A fitted model's guesses for real and hypothetical materials (not simulated directly).

We ran ML-DFT (r2SCAN) on Li5BiMgSn5O16 in P-1 and found that its electronic permittivity by r2SCAN is 3.75. When Ga2AlAs3O12 in C2/m is calculated with ML-r2SCAN+U, the electronic permittivity is 3.56. When Al5As3Te3 in Pmm2 is calculated with ML-hybrid DFT (HSE06), the electronic permittivity is 7.74. We ran ML-DFT (r2SCAN) on LaYScGaO6 in P4_2 and found that its electronic permittivity by r2SCAN is 4.42. When Ho4Mg5Zn3Cu6Se20 in P-1 is calculated with ML-DFT (r2SCAN), the electronic permittivity is 9.2. When Li3SrSiO3N in P-1 is calculated with ML-hybrid DFT (HSE06), the electronic permittivity is 3.12. When CsTaWN4 in P31m is calculated with ML-DFT (r2SCAN), the electronic permittivity by r2SCAN is 5.39. When Al2Si2Bi2SbSe7 in P-1 is calculated with ML-hybrid DFT (HSE06), the electronic permittivity is 8.2.